Values estimated by a neural network for materials that may not exist (not simulated directly)

Calculations on a neutral O vacancy (VO) in rhombohedral Mg$_2$W$_3$O$_8$ (magnesium tungsten oxide) (R3m) (O-rich) with ML-r2SCAN yield a formation energy of 5.26 eV.

With ML-r2SCAN+rVV10, we obtain for a neutral Sc vacancy in ScS2 (Pmn21) (Sc-rich) a formation energy of 7.42 eV.

Calculations on a neutral Te vacancy in O14AuTe2 (R-3) (Te-rich) with ML-r2SCAN yield a formation energy of 5.80 eV.

With ML-r2SCAN, we obtain for a neutral Po vacancy (VPo) in triclinic O$_8$PoPt$_3$ (P1) (Po-rich) a formation energy of 5.31 eV.

With ML-r2SCAN, we obtain for a neutral Rh vacancy (VRh) in cubic intermetallic RhSn (Pm$\bar{3}$m) (Rh-rich) a formation energy of -0.04 eV.

Calculations on a neutral N vacancy (VN) in monoclinic CCsN$_3$O$_6$ (P2$_1$/c) (N-rich) with ML-r2SCAN yield a formation energy of 1.24 eV.

With ML-r2SCAN, we obtain for a neutral Nb vacancy (VNb) in cubic intermetallic NbNi$_4$Ga (F$\bar{4}$3m) (Nb-rich) a formation energy of 1.36 eV.

With ML-r2SCAN, we obtain for a neutral O vacancy (VO) in orthorhombic BaAg$_2$Pd$_3$O$_6$ (barium silver palladium oxide) (Immm) (O-rich) a formation energy of 1.95 eV.